Estimated by a model fitted to DFT

compound & functional & remark & work of separation [J/m²] \\
\hline
Cr$_{5}$B$_{3}$(112) (I4/mcm)/TiB(001) (Pnma) interface & ML-estimated r²SCAN+rVV10 & - & 5.53 \\
film of Ti(0001) on YOF(0001) (rhombohedral oxyfluoride structure) & ML-estimated r²SCAN+rVV10 & this method failed a lab check: a work of adhesion's change between two substrates & 0.93 \\
TiN(001) on Pd2Si(0001) (Fe2P structure) & ML-estimated r²SCAN+rVV10 & this method has passed no lab check, and failed one on pairs that react & 1.98 \\
Nb$_{3}$Si$_{2}$(100) (P4/mbm)/TaSe$_{3}$(001) (P2$_{1}$/m) interface & ML-estimated r²SCAN+rVV10 & - & 2.77 \\
PtGe$_{2}$(101) (Pnnm)/Cu$_{2}$CdSnS$_{4}$(001) (I$\bar{4}$2m) interface & ML-estimated r²SCAN+rVV10 & this method failed a lab check: work of separation & 0.79 \\
Ibam Ti6Ge5(010) on Cmc21 Cs2S3(010) & ML-estimated r²SCAN+rVV10 & this method failed a lab check: work of separation & 0.79 \\
Im-3m Nb(110) on F-43m ZnSe(111)A & ML-estimated r²SCAN+rVV10 & this method failed a lab check: work of separation & 1.91 \\
FeB(001) (Pnma)/CaAl$_{4}$O$_{7}$(100) (C2/c) interface & ML-estimated r²SCAN+rVV10 & this method failed a lab check: work of separation & 1.14 \\
PtSn(10$\bar{1}$1) (P6$_{3}$/mmc)/TiRu(100) (Pm$\bar{3}$m) interface & ML-estimated r²SCAN+rVV10 & - & 4.2 \\
BaAg$_{5}$(11$\bar{2}$1) (P6/mmm)/TaON(100) (P2$_{1}$/c) interface & ML-estimated r²SCAN+rVV10 & this method failed a lab check: work of separation & 1.13 \\
TiRu(110) (Pm$\bar{3}$m)/BaMg$_{2}$P$_{2}$(0001) (P$\bar{3}$m1) interface & ML-estimated r²SCAN+rVV10 & this method failed a lab check: work of separation & 1.84 \\
BaH$_{2}$(011) (Pnma)/BaAu$_{2}$O$_{4}$(112) (I4$_{1}$/a) interface & ML-estimated r²SCAN+rVV10 & - & 3.06 \\
Cs$_{2}$PbCl$_{6}$(111) (Fm$\bar{3}$m)/KPrS$_{2}$(0001) (R$\bar{3}$m) interface & ML-estimated r²SCAN+rVV10 & - & 0.56 \\
MoGe$_{2}$(100) (Pnma)/Ti$_{3}$O(0001) (P$\bar{3}$1c) interface & ML-estimated r²SCAN+rVV10 & - & 4.05 \\
I4/mmm Ca2ZnN2(001) on I41/a BaWO4(001) & ML-estimated r²SCAN+rVV10 & - & 0.6 \\
Nb$_{4}$N$_{5}$(001) (I4/m)/YB$_{4}$(001) (P4/mbm) interface & ML-estimated r²SCAN+rVV10 & - & 3.4 \\
V$_{3}$Sn(100) (Pm$\bar{3}$n)/Ta$_{4}$N$_{5}$(001) (I4/m) interface & ML-estimated r²SCAN+rVV10 & - & 3.22 \\
P63mc AlN(11-20) on Pmc21 InGaN2(010) [wurtzite (10-10)] & ML-estimated r²SCAN+rVV10 & - & 2.05 \\
PbTiO$_{3}$(100) (P4mm)/MgAl$_{2}$O$_{4}$(100) (Fd$\bar{3}$m) interface & ML-estimated r²SCAN+rVV10 & - & 2.21 \\
Ru(10$\bar{1}$0) (P6$_{3}$/mmc)/NbB$_{2}$(10$\bar{1}$1) (P6/mmm) interface & ML-estimated r²SCAN+rVV10 & - & 4.95 \\
HfSiS(001) (P4/nmm)/TiAl(110) (P4/mmm) interface & ML-estimated r²SCAN+rVV10 & - & 1.5 \\
Ba$_{3}$Nb$_{2}$O$_{8}$(0001) (R$\bar{3}$m)/LiNbO$_{2}$(0001) (P6$_{3}$/mmc) interface & ML-estimated r²SCAN+rVV10 & - & 1.52 \\
Mo$_{3}$Te$_{4}$(10$\bar{1}$1) (R$\bar{3}$)/Mo$_{3}$Si(100) (Pm$\bar{3}$n) interface & ML-estimated r²SCAN+rVV10 & - & 2.36 \\
P63/mmc Mg(10-10) on P4/mbm RbAlF4(100) & ML-estimated r²SCAN+rVV10 & this method failed a lab check: work of separation & 0.5 \\
R3m MoS2(0001) on Fd-3m Si(110) & ML-estimated r²SCAN+rVV10 & - & 0.4 \\
MgV$_{2}$O$_{6}$(001) (C2/m)/K$_{2}$Te(110) (Fm$\bar{3}$m) interface & ML-estimated r²SCAN+rVV10 & - & 0.39 \\
Nb$_{3}$Pt(110) (Pm$\bar{3}$n)/La$_{3}$TaO$_{7}$(100) (Cmcm) interface & ML-estimated r²SCAN+rVV10 & this method failed a lab check: work of separation & 2.5 \\
TaB$_{2}$(0001) (P6/mmm)/LaCuO$_{3}$(11$\bar{2}$0) (R$\bar{3}$c) interface & ML-estimated r²SCAN+rVV10 & - & 5.72 \\
Fe(110) on PtSi(011) (MnP structure) & ML-estimated r²SCAN+rVV10 & this method has passed no lab check, and failed one on pairs that react & 3.36 \\
Ni(111) on C(0001) (graphite structure) & ML-estimated r²SCAN+rVV10 & this method failed its lab check & 0.42 \\
Zr$_{2}$Si(211) (I4/mcm)/MnPd(001) (P4/mmm) interface & ML-estimated r²SCAN+rVV10 & - & 3.46 \\
Pd(001) on Sr-ended SrHfO3(010) (orthorhombic perovskite structure) & ML-estimated r²SCAN+rVV10 & this method failed a lab check: a work of adhesion's change between two substrates & 1.28 \\